Learned estimates of DFT results for possibly hypothetical materials (not calculations).

According to ML-r2SCAN+rVV10 with HSE06 band edges, the GeS monolayer/graphite interface (remark: this method failed a lab check) has an n-SBH of 1.55 eV. At the ML-r2SCAN+rVV10 with HSE06 band edges level, the PdSe₂ monolayer/Ta₂Se interface (remark: this method failed a lab check) shows an n-SBH of 0.60 eV. According to ML-r2SCAN+rVV10 with HSE06 band edges, monolayer SnSe2 on TiN(110) (remark: this method failed a lab check) has an n-SBH of 0.12 eV. At the ML-r2SCAN+rVV10 with HSE06 band edges level, monolayer ZrSe3 on PtTe2 (remark: this method failed a lab check) shows an n-SBH of 0.40 eV. At the ML-r2SCAN+rVV10 with HSE06 band edges level, the α-In₂Se₃ monolayer (octahedral In down)/Sn(100) interface (remark: this method failed a lab check) shows an n-SBH of -0.46 eV. At the ML-r2SCAN+rVV10 with HSE06 band edges level, monolayer ZrS3 on Cd(10-10) (remark: this method failed a lab check) shows an n-SBH of 0.05 eV. At the ML-r2SCAN+rVV10 with HSE06 band edges level, the PdS₂ monolayer/Pt(110) interface (remark: this method failed a lab check) shows an n-SBH of 0.79 eV. At the ML-r2SCAN+rVV10 with HSE06 band edges level, the MoSi₂N₄ monolayer/Bi(0001) interface (remark: this method failed a lab check) shows an n-SBH of 0.30 eV. At the ML-r2SCAN+rVV10 with HSE06 band edges level, the WSSe monolayer (S side down)/Pd(111) interface (remark: this method failed a lab check) shows an n-SBH of 0.90 eV. At the ML-r2SCAN+rVV10 with HSE06 band edges level, the MoS₂ monolayer/Ti₂CCl₂ interface (remark: this method failed a lab check) shows an n-SBH of 0.56 eV. At the ML-r2SCAN+rVV10 with HSE06 band edges level, the ZrNCl monolayer/PdTe₂ interface (remark: this method failed a lab check) shows an n-SBH of 0.28 eV. At the ML-r2SCAN+rVV10 with HSE06 band edges level, the antimonene monolayer/Ti(0001) interface (remark: this method failed a lab check) shows an n-SBH of 0.84 eV. According to ML-r2SCAN+rVV10 with HSE06 band edges, the HfSe₂ monolayer/NiSi₂(111) interface (remark: this method failed a lab check) has an n-SBH of 0.28 eV. According to ML-r2SCAN+rVV10 with HSE06 band edges, the BiOI monolayer/1T-TaSe₂ interface (remark: this method failed a lab check) has an n-SBH of 0.20 eV. According to ML-r2SCAN+rVV10 with HSE06 band edges, the WSSe monolayer (S side down)/Rh(111) interface (remark: this method failed a lab check) has an n-SBH of 0.80 eV. At the ML-r2SCAN+rVV10 with HSE06 band edges level, the α-In₂Se₃ monolayer (tetrahedral In down)/Al(100) interface (remark: this method failed a lab check) shows an n-SBH of 0.33 eV. According to ML-r2SCAN+rVV10 with HSE06 band edges, the BiOI monolayer/Tl(0001) interface (remark: this method failed a lab check) has an n-SBH of -0.57 eV. According to ML-r2SCAN+rVV10 with HSE06 band edges, the GaS monolayer/Ag(111) interface (remark: this method failed a lab check) has an n-SBH of 0.46 eV. According to ML-r2SCAN+rVV10 with HSE06 band edges, the GeS monolayer/Pt₃Sn(111) interface (remark: this method failed a lab check) has an n-SBH of 1.18 eV. According to ML-r2SCAN+rVV10 with HSE06 band edges, monolayer GaTe on Cd(10-10) (remark: this method failed a lab check) has an n-SBH of 0.53 eV. At the ML-r2SCAN+rVV10 with HSE06 band edges level, the PtSe₂ monolayer/Sb(01-12) interface (remark: this method failed a lab check) shows an n-SBH of 0.59 eV. According to ML-r2SCAN+rVV10 with HSE06 band edges, monolayer HfSe2 on Y(0001) (remark: this method failed a lab check) has an n-SBH of 0.17 eV. At the ML-r2SCAN+rVV10 with HSE06 band edges level, the SnS₂ monolayer/Cd(10-10) interface (remark: this method failed a lab check) shows an n-SBH of 0.14 eV. At the ML-r2SCAN+rVV10 with HSE06 band edges level, monolayer SnS on Ru(10-10) (remark: this method failed a lab check) shows an n-SBH of 0.50 eV. According to ML-r2SCAN+rVV10 with HSE06 band edges, the BiOBr monolayer/graphite interface (remark: this method failed a lab check) has an n-SBH of -0.17 eV. At the ML-r2SCAN+rVV10 with HSE06 band edges level, the phosphorene monolayer/Fe(100) interface (remark: this method failed a lab check) shows an n-SBH of 0.71 eV. According to ML-r2SCAN+rVV10 with HSE06 band edges, the GaTe monolayer/In(101) interface (remark: this method failed a lab check) has an n-SBH of 0.41 eV. At the ML-r2SCAN+rVV10 with HSE06 band edges level, the h-BN monolayer/Ta(100) interface (remark: this method failed a lab check) shows an n-SBH of 1.68 eV. According to ML-r2SCAN+rVV10 with HSE06 band edges, monolayer WS2 on VN(100) (remark: this method failed a lab check) has an n-SBH of 0.30 eV. At the ML-r2SCAN+rVV10 with HSE06 band edges level, monolayer phosphorene on Pd(111) (remark: this method failed a lab check) shows an n-SBH of 0.50 eV. According to ML-r2SCAN+rVV10 with HSE06 band edges, the MoTe₂ monolayer/VS₂ interface (remark: this method failed a lab check) has an n-SBH of 1.30 eV. According to ML-r2SCAN+rVV10 with HSE06 band edges, the GeSe monolayer/As(01-12) interface (remark: this method failed a lab check) has an n-SBH of 1.17 eV.